Surrogate-model predictions for real and hypothetical materials

- Fe2CoSn (space group Imm2), Co and Sn on each other's sites, charge: 0: ML-r2SCAN meta-GGA swap energy ΔE_swap for two nearby atoms 0.70 eV
- Ta2P (space group I4/mcm), P–Ta antisite pair, charge: 0: ML-r2SCAN meta-GGA swap energy ΔE_swap for two nearby atoms 4.93 eV
- Ca2Ni3OsFe4 (space group P-4m2), Ni–Os antisite pair, charge: 0: ML-r2SCAN meta-GGA swap energy ΔE_swap for two nearby atoms -0.31 eV
- VFe2 (space group Fd-3m), Fe–V antisite pair, charge: 0: ML-r2SCAN meta-GGA swap energy ΔE_swap for two nearby atoms 0.32 eV